{"compound": "junction between In0.1875Al0.4375Ga0.375As and In0.5Ga0.5As0.5P0.5, strained to AlAs0.25Sb0.75 (001)", "method": "ML-HSE06 + spin-orbit coupling", "remark": "this method failed a lab check", "valence band offset (In0.1875Al0.4375Ga0.375As relative to In0.5Ga0.5As0.5P0.5) [eV]": -0.01}
{"compound": "junction between CdSSe (81.25% Se) and ZnTe, strained to GaSb (001)", "method": "ML-HSE06 + spin-orbit coupling", "remark": "this method failed a lab check", "valence band offset (CdS0.1875Se0.8125 relative to ZnTe) [eV]": -0.84}
{"compound": "junction between Si0.78125Ba0.21875 and ZnCdSe (6.25% Zn), strained to Si0.96875Ge0.03125 (001)", "method": "ML-HSE06 + spin-orbit coupling", "remark": "this method failed a lab check", "valence band offset (Si0.78125Ba0.21875 relative to Zn0.0625Cd0.9375Se) [eV]": 0.41}
{"compound": "junction between In0.1875Al0.375Ga0.4375As and InAlP (81.25% In), strained to Ge (110)", "method": "ML-HSE06 + spin-orbit coupling", "remark": "this method failed a lab check", "valence band offset (In0.1875Al0.375Ga0.4375As relative to In0.8125Al0.1875P) [eV]": 0.33}
{"compound": "CdTe/Cd0.6875Mg0.3125Te on CdTe(110)", "method": "ML-HSE06 + spin-orbit coupling", "remark": "this method failed a lab check", "valence band offset (CdTe relative to Cd0.6875Mg0.3125Te) [eV]": 0.20}
{"compound": "junction between Al0.5Ga0.5As0.625Sb0.375 and In0.5625Al0.3125Ga0.125As0.875Sb0.125, strained to InAs (001)", "method": "ML-HSE06 + spin-orbit coupling", "remark": "this method failed a lab check", "valence band offset (Al0.5Ga0.5As0.625Sb0.375 relative to In0.5625Al0.3125Ga0.125As0.875Sb0.125) [eV]": 0.19}
{"compound": "junction between In0.1875Al0.125Ga0.6875As0.4375P0.5625 and AlAsP (18.75% P), strained to GaAs (001)", "method": "ML-HSE06 + spin-orbit coupling", "remark": "this method failed a lab check", "valence band offset (In0.1875Al0.125Ga0.6875As0.4375P0.5625 relative to AlAs0.8125P0.1875) [eV]": 0.35}
{"compound": "junction between InGaAs (6.25% In) and AlAsP (12.5% P), strained to GaAs (110)", "method": "ML-HSE06 + spin-orbit coupling", "remark": "this method failed a lab check", "valence band offset (In0.0625Ga0.9375As relative to AlAs0.875P0.125) [eV]": 0.67}
{"compound": "junction between In0.9375Ga0.0625P0.4375Sb0.5625 and In0.3125Al0.6875As0.875P0.125, strained to InAs (110)", "method": "ML-HSE06 + spin-orbit coupling", "remark": "this method failed a lab check", "valence band offset (In0.9375Ga0.0625P0.4375Sb0.5625 relative to In0.3125Al0.6875As0.875P0.125) [eV]": 0.55}
{"compound": "GaAs/GaAs0.4375P0.5625 on GaAs(110)", "method": "ML-HSE06 + spin-orbit coupling", "remark": "this method failed a lab check", "valence band offset (GaAs relative to GaAs0.4375P0.5625) [eV]": 0.18}
{"compound": "junction between GeSn (12.5% Sn) and Hg0.375Mg0.625S0.9375Se0.0625, strained to AlAs0.375Sb0.625 (001)", "method": "ML-HSE06 + spin-orbit coupling", "remark": "this method failed a lab check", "valence band offset (Ge0.875Sn0.125 relative to Hg0.375Mg0.625S0.9375Se0.0625) [eV]": 1.89}
{"compound": "junction between AlP and SiGe (3.125% Ge), strained to Si (001)", "method": "ML-HSE06 + spin-orbit coupling", "remark": "this method failed a lab check", "valence band offset (AlP relative to Si0.96875Ge0.03125) [eV]": -0.73}